Estimates for ideal, clean interfaces

[surrogate r²SCAN+rVV10] R-3m Bi3Se4 (0001) grown on P2_1/c Ba2Bi2O5 (10-1) (remark: this method failed a lab check: work of separation): interface separation energy = 0.3 J m-2
[surrogate r²SCAN+rVV10] P-6m2 LiPd(0001) on Pbcn MgNb2O6(100) (remark: this method failed a lab check: work of separation): interface separation energy = 2.6 J m-2